# Surrogate-model predictions

## Ca3Ti4Fe3As4P6 [P-3m1]
ML-r2SCAN results
bulk modulus: 88 GPa

## HfZr3As2P2 [P3m1]
ML-r2SCAN results
shear modulus: 83 GPa

## amorphous Sn₀.₈Hf₀.₂Se₁.₂₂N₀.₅₂/GaN interface
ML-r²SCAN with hybrid band edges results
remark: a learned potential made the glass; this method failed a lab check
electron barrier: 0.21 eV

## tetragonal LaAu₂Si₂ (102) surface [I4/mmm]
ML-PBEsol results
surface energy: 1.19 J/m²

## 1L-PtTe₂ contacted by As(0001)
ML-r²SCAN+rVV10 with HSE06 band edges results
remark: this method failed a lab check
electron barrier: 0.44 eV

## trigonal Li₁₃MgYZr₆N₁₄ (10-12) surface [P3]
ML-r2SCAN results
surface energy: 1.27 J/m²

## cubic ZnGa₂O₄(100) on top of tetragonal SnO₂(110)
ML-r²SCAN+rVV10 with HSE06 band edges results
valence offset (film less substrate): -0.24 eV

## a-In-Mg-O-N (cation ratio In:Mg = 84:16, N/(N+O) = 0.3)
ML-r²SCAN with HSE06's shift results
remark: a learned potential made the glass; this method failed a lab check
predicted Tauc gap: 1.78 eV

## triclinic CsNb₁₄V₄Bi₃BS₁₀ (1-11) surface [P-1]
an ML model of the study of adsorption in HSE06 (starting from r²SCAN's structures) results
adsorption energy of CO by HSE06: -1.66 eV

## Pt(001) on Mo-ended SrMoO3(001) (cubic perovskite structure)
ML-r²SCAN+rVV10 results
remark: this method failed a lab check
work of separation: 2.65 J/m²

## RuPt deposited on amorphous ZrO₂
ML-r2SCAN results
remark: a learned potential made the glass
unrelaxed work of separation: 1.80 J/m²

## tetragonal IrOs₆Pd [I4/mmm]
ML-PBEsol + SOC results
phonon-limited resistivity at 300 K: 12.8 μΩ cm

## orthorhombic ZrSi(010) covered by cubic LiCl(100), coincidence cell 3
ML-r²SCAN+rVV10 results
remark: this method failed a lab check
work of separation: 0.43 J/m²

## tetragonal LaYNbAsS₆ [P-4m2]
ML-HSE06 results
predicted band gap: 0.23 eV

## ε-GaSe(0001) on top of α-B₆O(0001)
ML-r²SCAN+rVV10 with HSE06 band edges results
valence offset (film less substrate): 2.11 eV

## hexagonal CdSe(0001)A on top of α-CdP₂(100)
ML-r²SCAN+rVV10 with HSE06 band edges results
valence offset (film less substrate): -0.46 eV

## a-B-Al-O-N (cation ratio B:Al = 77:23, N/(N+O) = 0.43)
ML-r²SCAN+rVV10 results
remark: a learned potential made the glass
formation energy: -1.89 eV/atom

## Cd₀.₃₁₂₅Hg₀.₆₈₇₅Te–Cd₀.₈₁₂₅Hg₀.₁₈₇₅Te heterointerface, (001) orientation, at the in-plane lattice constant of MgTe
ML-HSE06 + SOC results
remark: this method failed a lab check
hole barrier from the first layer into the second: 0.22 eV

## tetragonal V₃RuSi₈ [P4/mmm]
ML-LDA results
bulk modulus: 209 GPa

## tetragonal Mg₃BeTe₄ [I-42m], Li-for-Mg substitution (Li_Mg)
an ML model of the study of a defect (r²SCAN, against HSE06's band edges, with one trapped carrier's self-interaction removed) results
remark: further charges may be stable
defect's formation energy in mid-gap, under the growth that favours it: -0.10 eV

## monoclinic ZnWO₄(110) on top of hexagonal BN(0001)
ML-r²SCAN+rVV10 with HSE06 band edges results
valence offset (film less substrate): -2.30 eV

## monoclinic Sc₂Pd₃Au₄ (111) surface [C2/m]
ML-r2SCAN results
surface energy: 1.40 J/m²

## trigonal SnSb₄Se₄ (10-14) surface [P-3m1]
ML-r2SCAN results
adsorption energy of C by r2SCAN: 4.35 eV

## rhombohedral Cs₂NaInCl₆ [R-3m]
ML-HSE06 results
electronic permittivity: 2.71

## cubic InGa₇As₈ [F-43m]
ML-r2SCAN results
static dielectric constant: 14.4

## a-HfTaLaOx (Hf:Ta:La = 91:5:4)
ML-r²SCAN with HSE06's shift results
remark: a learned potential made the glass; this method failed a lab check
predicted Tauc gap: 5.28 eV

## TaMoN/β-Ga₂O₃(001) metal-semiconductor junction
ML-r²SCAN with HSE06 band edges results
remark: this method failed a lab check
electron barrier: 0.07 eV

## orthorhombic Mg₂NiB₂ [Immm]
ML-PBEsol results
formation energy: -0.15 eV per atom

## orthorhombic ThP₂O₇ [Cmcm]
ML-r2SCAN results
predicted band gap: 5.87 eV

## monoclinic CaPbZrTiO₆ [P2₁]
ML-r²SCANh results
predicted band gap: 3.51 eV

## Zr2TcRu [Fm-3m]
ML-r2SCAN results
predicted band gap: 0.00 eV

## Li29MgZnO(CN2)15(NH2) [P1]
ML-r²SCAN+rVV10 results
formation energy: -0.74 eV per atom